# Learned estimates of DFT results for known or invented materials (not calculations)

When GaOF (F-43m, No. 216) is calculated with ML-r²SCAN+rVV10, the estimated band gap is 3.63 eV.

We ran ML-DFT-r2SCAN on GeP3 (Pmma) and found that its estimated band gap is 0.00 eV.

When SrOsTeS6 (P312, No. 149) is calculated with ML-DFT-r2SCAN, the estimated band gap is 0.12 eV.

We ran ML-r²SCAN+U on HfTiVO6 (hafnium titanium vanadium oxide) (P42nm, No. 102) and found that its estimated band gap is 1.33 eV.

We ran ML-r²SCAN+rVV10 on LiCa2IBr2ClF (P1, No. 1) and found that its estimated band gap is 4.87 eV.

We ran ML-DFT-r2SCAN on Ca3Y2Sb3O14 (C2/m, No. 12) and found that its estimated band gap is 0.00 eV.

We ran ML-r²SCAN+rVV10 on La4N2Te3 (C2/m) and found that its estimated band gap is 1.13 eV.

We ran ML-DFT-r2SCAN on CaYReO6 (calcium yttrium rhenium oxide) (P312, No. 149) and found that its estimated band gap is 2.49 eV.

When intermetallic Ca3Cu2Zn4 (C2/m, No. 12) is calculated with ML-DFT-r2SCAN, the estimated band gap is 0.00 eV.

When GaNi7GeAs4Pd7Se4 (P4mm) is calculated with ML-DFT-r2SCAN, the estimated band gap is 0.00 eV.

We ran ML-DFT-r2SCAN on CaRuC2 (calcium ruthenium carbide) (Amm2, No. 38) and found that its estimated band gap is 0.00 eV.

When SrHf4(AsO4)6 (R-3, No. 148) is calculated with ML-DFT-r2SCAN, the estimated band gap is 5.31 eV.

When ordered Y2Te1.5S1.5 (R3m, No. 160) is calculated with ML-vdW-DF3-opt2, the estimated band gap is 0.79 eV.

When Hg2CaMoO6 (mercury calcium molybdenum oxide) (Fm-3m, No. 225) is calculated with ML-DFT-r2SCAN, the estimated band gap is 1.44 eV.

When MgTi2N3 (magnesium titanium nitride) (P-3m1, No. 164) is calculated with ML-DFT-r2SCAN, the estimated band gap is 0.00 eV.

When Rh8Ga2Ge (rhodium gallium germanide) (C2/m, No. 12) is calculated with ML-DFT-r2SCAN, the estimated band gap is 0.00 eV.